Learned estimates of DFT results for possibly hypothetical materials (not simulated directly):

With ML-r2SCAN+rVV10, we obtain for BiCa$_3$Cl$_3$O$_3$ (space group Pnma, orthorhombic) (calculated at 300 K) a median relaxation time of heat-carrying phonons of 1.90 ps.
Calculations on MgMnAs4O12 (space group C2/c) (at 300 K) with ML-r2SCAN+U yield a median relaxation time of heat-carrying phonons of 6.0 ps.
With ML-r2SCAN, we obtain for Gd2ZrGeO7 (space group P21/c) (at 300 K) a median relaxation time of heat-carrying phonons of 9.4 ps.
With ML-r2SCAN, we obtain for In$_2$S$_5$Sr$_4$ (space group Pm, monoclinic) (calculated at 300 K) a median relaxation time of heat-carrying phonons of 7.7 ps.
Calculations on Ca$_2$GeSe$_2$ (space group Immm, orthorhombic) (calculated at 300 K) with ML-r2SCAN+rVV10 yield a median relaxation time of heat-carrying phonons of 6.4 ps.
With ML-r2SCAN+rVV10, we obtain for Al₄Ge₃Te₂SeS (space group C2/m, #12) (at 300 K) a median relaxation time of heat-carrying phonons of 39.6 ps.
Calculations on Sc6Zn4SiO15 (space group P-1) (at 300 K) with ML-r2SCAN yield a median relaxation time of heat-carrying phonons of 15.2 ps.
Calculations on O$_6$Sb$_2$Sn (space group P2$_1$, monoclinic) (calculated at 300 K) with ML-r2SCAN yield a median relaxation time of heat-carrying phonons of 12.0 ps.
With ML-r2SCAN, we obtain for InMg$_3$N$_3$ (space group Cmcm, orthorhombic) (calculated at 300 K) a median relaxation time of heat-carrying phonons of 13.5 ps.
With ML-r2SCAN+U, we obtain for SF6 (space group P-3m1) (at 300 K) a median relaxation time of heat-carrying phonons of 2.63 ps.
Calculations on ClH$_2$Sc (space group R$\bar{3}$m, rhombohedral) (calculated at 300 K) with ML-r2SCAN+rVV10 yield a median relaxation time of heat-carrying phonons of 5.7 ps.
With ML-r2SCAN+U, we obtain for Mn3WO6 (space group R-3) (at 300 K) a median relaxation time of heat-carrying phonons of 5.1 ps.
Calculations on monoclinic NbO$_4$Yb (calculated at 300 K) with ML-r2SCAN yield a median relaxation time of heat-carrying phonons of 6.4 ps.
With ML-r2SCAN+rVV10, we obtain for Ba$_2$O$_4$Ti (space group Pnma, orthorhombic) (calculated at 300 K) a median relaxation time of heat-carrying phonons of 3.85 ps.
Calculations on AuFSSr (space group Cmme, orthorhombic) (calculated at 300 K) with ML-r2SCAN yield a median relaxation time of heat-carrying phonons of 9.0 ps.
Calculations on CdLa$_3$LiO$_6$ (space group R$\bar{3}$c, rhombohedral) (calculated at 300 K) with ML-r2SCAN yield a median relaxation time of heat-carrying phonons of 5.6 ps.
With ML-r2SCAN, we obtain for CdMgMoO$_9$Ti$_2$ (space group R3, rhombohedral) (calculated at 300 K) a median relaxation time of heat-carrying phonons of 6.9 ps.
Calculations on CGe$_7$Hf$_{24}$O$_{64}$ (space group P$\bar{4}$2m, tetragonal) (calculated at 300 K) with ML-r2SCAN yield a median relaxation time of heat-carrying phonons of 9.0 ps.
Calculations on In$_2$Mg$_2$S$_3$Te$_2$ (space group P$\bar{1}$, triclinic) (calculated at 300 K) with ML-r2SCAN+rVV10 yield a median relaxation time of heat-carrying phonons of 12.5 ps.
Calculations on AgS$_4$ScTi (space group Imma, orthorhombic) (calculated at 300 K) with ML-r2SCAN yield a median relaxation time of heat-carrying phonons of 9.5 ps.
Calculations on InSc$_2$Se$_4$ (space group C2/m, monoclinic) (calculated at 300 K) with ML-r2SCAN+rVV10 yield a median relaxation time of heat-carrying phonons of 6.9 ps.
With ML-r2SCAN, we obtain for AlO$_6$ScTe (space group P$\bar{3}$1c, trigonal) (calculated at 300 K) a median relaxation time of heat-carrying phonons of 12.4 ps.
With ML-r2SCAN, we obtain for CdIO$_2$Sb (space group P2$_1$/m, monoclinic) (calculated at 300 K) a median relaxation time of heat-carrying phonons of 8.6 ps.
With ML-r2SCAN, we obtain for BeMg$_6$S$_8$Zn (space group P$\bar{4}$3m, cubic) (calculated at 300 K) a median relaxation time of heat-carrying phonons of 25.8 ps.
With ML-r2SCAN+rVV10, we obtain for ScHBr2 (space group Immm) (at 300 K) a median relaxation time of heat-carrying phonons of 10.9 ps.
Calculations on Hf$_5$O$_{15}$Ra$_4$Sr (space group R$\bar{3}$m, rhombohedral) (calculated at 300 K) with ML-r2SCAN yield a median relaxation time of heat-carrying phonons of 4.7 ps.
With ML-r2SCAN, we obtain for SmB3O6 (space group C2/c) (at 300 K) a median relaxation time of heat-carrying phonons of 3.15 ps.
Calculations on Cd$_3$O$_{12}$SeTeZn$_3$ (space group Cmcm, orthorhombic) (calculated at 300 K) with ML-r2SCAN yield a median relaxation time of heat-carrying phonons of 9.3 ps.
With ML-r2SCAN+rVV10, we obtain for BInLi$_2$Te$_4$ (space group I$\bar{4}$2m, tetragonal) (calculated at 300 K) a median relaxation time of heat-carrying phonons of 33.7 ps.
With ML-r2SCAN, we obtain for O$_4$Rh$_2$Zn spinel (calculated at 300 K) a median relaxation time of heat-carrying phonons of 53 ps.
With ML-r2SCAN+rVV10, we obtain for CaSrAg2P2 (space group P-3m1) (at 300 K) a median relaxation time of heat-carrying phonons of 7.3 ps.
Calculations on AlNp$_3$Se$_7$V (space group P6$_3$, hexagonal) (calculated at 300 K) with ML-r2SCAN+rVV10 yield a median relaxation time of heat-carrying phonons of 18.4 ps.